Values estimated by a neural network for real and hypothetical materials:

an ML model of a learned potential run on 81SiO2–19La2O3 glass (mol%) finished: density = 3.63 g/cm³
ML-r2SCAN+rVV10 run on bilayer CaBi2Se4 (remark: this method failed a lab check) finished: work of separation = 0.285 J/m²
ML-r2SCAN+rVV10 run on Fd-3m Ge(100) on P-3m1 Er2O2Se(0001) (remark: this method failed a lab check) finished: work of separation = 0.83 J/m²
ML-r2SCAN+rVV10 with HSE06 band edges run on hexagonal Ti2AlC(0001)/orthorhombic Cu3PSe4(010) interface (remark: this method failed a lab check) finished: electron barrier = 0.56 eV